Values estimated by a neural network for known or invented materials (not simulated directly)

We ran ML-r2SCAN+rVV10 on amorphous SiBAlOx (Si:B:Al = 48:27:25) (remark: a learned potential made the glass) and found that its density is 2.23 g/cm³.
We ran ML-r2SCAN+rVV10 on amorphous TiAlLaOx (Ti:Al:La = 63:28:9) (remark: a learned potential made the glass) and found that its density is 4.05 g/cm³.